Estimates, from a fitted model

Table. ML-estimated volume per atom [Å³].
H10MnC3Si2Cl2, 12.59
KNd(RuO3)2, 12.38
Ba2Al7Br9O26, 15.37
SrAsF6, 13.21
Mg3Co2Ge7, 17.02
Ca2InMoO6, 12.32
Y3Cd8Pt4, 20.5
Zn4P2I3, 26.1